Estimates, from a fitted model

ML-estimated formation enthalpy [eV/atom]:
GdCo0.95Cu0.05O2.968 | -2.6
orthorhombic Er3Al11 (Immm, #71) | -0.37
Gd2Hf3Ag6S12 | -1.3
Sr3Mg3GaWN7 | -1.0
SnIn12 | -0.05
NbNi2Ge | -0.43
Yb2Pb3O6 | -2.3
Zr2Pt | -0.8
K2CrS4 | -1.0
KNaO | -1.4
LiAgSe | -0.73
NO3 (nitrate radical) | -0.03
K(AgSe)2 | -0.56
LiTm | 0.02
LaGaH6 | -0.24
Mg2Pd | -0.51
Cs1.9Na0.1O2 | -1.3
LaNi11 | -0.14
Pr2Te4O15 | -1.8
orthorhombic Gd2CoSe4 (Cmce, #64) | -1.6
LiPrF4 | -4.0
SnHgC3O6 | -1.2
Dy2Na3LuO6 | -3.1
Cr3Pd2 | -0.07
RbBa2Br5 | -2.5
Li3InN2 | -0.49
Ni0.15Au0.85 | 0.03
HfSe13 | -0.28
CdH2Br2O | -1.0
RuO4 | -0.64
NaDyF4 | -4.0
Ta2Nb2Ag6TeSe4 | -0.42